{"formula": "La2KHO3", "sg": "Immm, #71", "case": "(011) surface, from the bulk band edges", "xc": "ML-DFT (r2SCAN)", "IP [eV]": 4.03}
{"formula": "WRbON4H", "sg": "P-1, #2", "case": "(011) surface, from the bulk band edges", "xc": "ML-hybrid DFT (HSE06)", "IP [eV]": 5.76}
{"formula": "CoNa2GeS4", "sg": "Pc, #7", "case": "(010) surface, from the bulk band edges", "xc": "ML-hybrid DFT (HSE06)", "IP [eV]": 6.17}
{"formula": "Zn5TeS4", "sg": "R3m", "case": "(11-20) surface, from the bulk band edges", "xc": "ML-DFT (r2SCAN)", "IP [eV]": 4.90}
{"formula": "AuCuRb2O4", "sg": "Amm2, #38", "case": "(113) surface, from the bulk band edges", "xc": "ML-DFT (r2SCAN)", "IP [eV]": 4.54}
{"formula": "ZnGeSbAs", "sg": "Cc, #9", "case": "(010) surface, from the bulk band edges", "xc": "ML-r²SCAN+rVV10", "IP [eV]": 4.73}
{"formula": "cobalt sulphate", "sg": "C2/c, #15", "case": "(021) surface, from the bulk band edges", "xc": "ML-DFT (r2SCAN)", "IP [eV]": 7.85}
{"formula": "PtO2N2", "sg": "R-3m, #166", "case": "(01-12) surface, from the bulk band edges", "xc": "ML-DFT (r2SCAN)", "IP [eV]": 6.80}
{"formula": "La2CaO4", "sg": "Fd-3m, #227", "case": "(110) surface, from the bulk band edges", "xc": "ML-hybrid DFT (HSE06)", "IP [eV]": 5.03}
{"formula": "ZnKP3O9", "sg": "R3, #146", "case": "(01-12) surface, from the bulk band edges", "xc": "ML-hybrid DFT (HSE06)", "IP [eV]": 9.48}
{"formula": "PtLa2BaO5", "sg": "P4/mbm, #127", "case": "(100) surface, from the bulk band edges", "xc": "ML-hybrid DFT (HSE06)", "IP [eV]": 3.03}
{"formula": "PdNi2Al3F18", "sg": "Cmc2_1, #36", "case": "(110) surface, from the bulk band edges", "xc": "ML-hybrid DFT (HSE06)", "IP [eV]": 10.49}